Estimates, from a fitted model

Correction: the ML-estimated highest phonon frequency of Tb$_{0.96}$Y$_{0.04}$Ni$_{0.74}$Sb$_{1.9}$ is 193 cm⁻¹.
Correction: the ML-estimated highest phonon frequency of Rb2ZnGeO4 is 807 cm⁻¹.
Correction: the ML-estimated highest phonon frequency of Cu$_{1.9}$Ni$_{0.1}$O is 617 cm⁻¹.